Surrogate-model predictions

At the surrogate hybrid DFT (HSE06) level, Ta on Hf's site next to W on Zr's site in HfZrO4 (space group Pc) (an ordered alloy) shows a binding energy of the complex (energy cost of separating the pair) for Ta_Hf• + W_Zr• -> (Ta_Hf-W_Zr)•• of 0.09 eV.

At the estimated hybrid DFT (HSE06) level, a vacancy on the O sublattice adjacent to an Al-on-O antisite defect (VO–AlO) in theta-alumina (space group C2/m) shows a binding energy of the complex (energy cost of separating the pair) for Al_O• + V_O•• -> (Al_O-V_O)••• of 0.68 eV.